Crystal & Symmetry & Case & Method & Ionization energy [eV] \\
\hline
Pt2Bi2O7 (110) surface & Fd-3m & - & ML-r²SCAN+U & 5.1 \\
Ba2SrAs2O8 (010) surface & Cmcm & - & ML-DFT (r2SCAN) & 5.9 \\
GaSc3O6 (001) surface & C2/c & - & ML-DFT (r2SCAN) & 6.5 \\
BaNb2O6 (20-1) surface & P21/c & - & ML-DFT (r2SCAN) & 6.1 \\
LuPtO3 (121) surface & Pna21 & - & ML-r²SCAN+U & 5.4 \\
MgBiTaO5 (21-1) surface & P21/c & - & ML-DFT (r2SCAN) & 6.7 \\
ZnGa2Se4 (001) surface & P21/m & - & ML-r²SCAN+rVV10 & 5.9 \\
Ta3Nb2Ag15O20 (001) surface & Pmmm & - & ML-DFT (r2SCAN) & 5.2 \\
CsNbO2F2 & Ama2 & (010) surface & ML-DFT (r2SCAN) & 4.3 \\
InGa3P4 (102) surface & I-42m & - & ML-DFT (r2SCAN) & 5.5 \\
Cs3AsS4 (001) surface & Pnma & - & ML-DFT (r2SCAN) & 4.3 \\
Mg2CdS3 & I-4m2 & (001) surface & ML-r²SCAN+rVV10 & 6.3 \\
CsScS2 (100) surface & I-42d & - & ML-DFT (r2SCAN) & 5.0 \\
La2MoO6 & I-42m & (103) surface & ML-DFT (r2SCAN) & 6.6 \\
AgCu2ThCl8 & P-1 & (-111) surface & ML-r²SCAN+rVV10 & 6.3 \\
GeIrF5 (100) surface & C2/m & - & ML-DFT (r2SCAN) & 6.0 \\
Al3BN4 (010) surface & Pmn21 & - & ML-DFT (r2SCAN) & 5.6 \\
As3PS6 (102) surface & I41/amd & - & ML-DFT (r2SCAN) & 5.8 \\
Tl4TiO4 & C2/m & (310) surface & ML-r²SCAN+rVV10 & 4.9 \\
BaY2TiO6 (001) surface & I-4m2 & - & ML-DFT (r2SCAN) & 4.3 \\
GeFe2As4O11 (10-1) surface & C2 & - & ML-DFT (r2SCAN) & 5.5 \\
Cs2RbFeF6 & Fm-3m & (111) surface & ML-r²SCAN+U & 5.0 \\
Zn2Ti2O5 (010) surface & Cmc21 & - & ML-r²SCAN+U+rVV10 & 4.5 \\
NaMgCl3 (100) surface & C2 & - & ML-DFT (r2SCAN) & 7.7 \\